ML estimates for known or invented materials.

When the tin(100)/Ba2NF(10-14) interface is calculated with ML-r2SCAN+rVV10 (remark: this method failed a lab check), the work of separation is 1.1 J/m².